Estimated by a model fitted to DFT

Within estimated HSE06, the C_i-Cr_i pair in monoclinic HfO2 is found to have a binding energy evaluated at the host's own trapped hole's level of -2.61 eV.
Interstitial vanadium complexed with aluminum-site molybdenum in wurtzite aluminum nitride was studied in ML-predicted DFT-HSE06, where its pairing energy for (Mo_Al–vanadium_i) (q = +4) from Mo_Al (q = +2) + vanadium_i (q = +2) (> 0 is attractive) equals -1.33 eV.
An In atom occupying a Ga site next to K at a Ga site in beta-Ga2O3 was studied in ML-estimated HSE06, where its association energy for In_Ga(0) + K_Ga(+2) → In_Ga–K_Ga(+2) equals -0.03 eV.
A nearest-neighbor pair of Se at an O site and substitutional As on the O sublattice in bixbyite In2O3 was studied in ML-predicted HSE06, where its binding energy, neutral complex from neutral partners equals 0.64 eV.
A germanium vacancy next to a nitrogen atom at an interstitial site in zinc-blende SiGe (F-43m) (an ordered alloy) was studied in ML-predicted HSE06, where its binding energy associated with v_Ge(-1) + N_i(-1) → v_Ge–N_i(-2) equals 2.21 eV.
Ga at a site normally held by P paired with Ga on the P sublattice at nearest-neighbour distance in zinc-blende InP was studied in surrogate HSE06, where its binding energy of the complex formed via Ga_P(0) + Ga_P(0) → Ga_P–Ga_P(0) equals 0.85 eV.
The nearest-neighbour pair of interstitial Mn and one O atom in an interstitial position in crystalline InGaZnO4, with Ga and Zn ordered in rows was studied in ML-predicted HSE06, where its binding energy for Mn_i(+1) + O_i(0) → Mn_i–O_i(+1) equals 1.17 eV.
The first-neighbour pair formed by an extra O atom between lattice sites and the Sr-on-Ge substitution in rutile GeO2 was studied in surrogate HSE06, where its binding energy (attraction positive) for Sr_Ge(0) + O_i(+1) → Sr_Ge–O_i(+1) equals 1.56 eV.